{"formula": "Ra₂OS", "sg": "Pnma, No. 62", "xc": "ML-r2SCAN+rVV10", "hole mass [m_e]": 1.81}
{"formula": "film of cobalt aluminide (110) on tungsten trioxide (010)", "xc": "ML-r2SCAN+rVV10 with HSE06 band edges", "electron barrier [eV]": -0.10}
{"formula": "single-layer h-BN in contact with iridium oxide (110)", "xc": "ML-r2SCAN+rVV10 with HSE06 band edges", "remark": "this method failed a lab check", "electron barrier [eV]": 3.95}
{"formula": "silicon/silicon, (001) orientation, at the in-plane lattice constant of Si₀.₇₅Ge₀.₂₅", "xc": "ML-HSE06 + spin-orbit coupling", "remark": "this method failed a lab check", "hole barrier from the first layer into the second [eV]": 0.00}